Approximate values from a learned model for materials that may not exist (not calculations).

ML-r2SCAN with HSE06's shift run on amorphous Zn0.57Zr0.43O0.57N0.57 (remark: a learned potential made the glass; this method failed a lab check) finished: estimated Tauc-plot optical bandgap = 2.82 eV
ML-RPBE run on CaPdCuZn (space group R3m, No. 160), (11-20) facet finished: ΔE_H (RPBE) = -0.24 eV
ML-DFT-r2SCAN run on Ca5Sc2O8 (space group C2/m, No. 12), temperature: 300 finished: isotropic average of the lattice thermal conductivity tensor at 300 K without isotopic disorder (phonon Boltzmann equation, r2SCAN meta-GGA) = 7.4 W/(m K)
ML-r2SCAN+rVV10 run on Ba2SrCaS4 (space group P2/m, No. 10), at T = 300 K finished: lattice thermal conductivity without isotope scattering = 4.5 W/(m K)
ML-DFT-r2SCAN run on ScFePdMg (space group F-43m, No. 216) finished: bulk elastic modulus = 92 GPa
ML-r2SCAN+rVV10 with HSE06 band edges run on Pb2ZrTiO6(110) [perovskite (100)] on a CuInS2(103) substrate finished: VBM of Pb2ZrTiO6 relative to CuInS2 = -1.05 eV
ML-r2SCAN+rVV10 run on LaMg(100)/MgGeP2(110) junction (remark: this method failed a lab check) finished: work of separation per unit area = 2.58 J/m2
ML-r2SCAN+rVV10 with HSE06 band edges run on Si3Ag2GeAs6 (space group Cc), As vacancy, in the growth that favours it most (remark: further charges may be stable) finished: formation energy (EF = Eg/2) = 1.39 eV
ML-DFT-r2SCAN run on amorphous Ge55Te19Se6S20 (at.%) (remark: a learned potential made the glass) finished: ε(0) = 24.4
ML-DFT-r2SCAN run on Si(001) contacted by ZrN finished: interfacial energy per unit area (γ_int) = 1.67 J/m2
ML-DFT-r2SCAN run on Cd2Ti2GeSiO10 (space group C2, No. 5), (001) facet finished: VBM depth below vacuum = 6.83 eV
ML-RPBE run on BeSiBiP (space group Cc, No. 9), (011) facet finished: ΔE_N (RPBE) = -0.01 eV